ML-r2SCAN+rVV10 predicts that BeCaGe2As4 (space group I-4) has a Young's modulus (Y) of 66 GPa.

ML-r2SCAN+U predicts that Ca₂NaNi₂V₂O₈(AsO₄) (space group I4₁/acd) has a Young's modulus (Y) of 138 GPa.

ML-DFT (r2SCAN) gives Mg₂HfIn₄ (space group I4/mmm) an interband contribution to ε_2 at 1.5 eV of 26.0.

ML-DFT (r2SCAN) predicts that Y₅GaCoPd (space group C2/m) has a ρλ along the worst axis of 46.9 ×10⁻¹⁶ Ω m².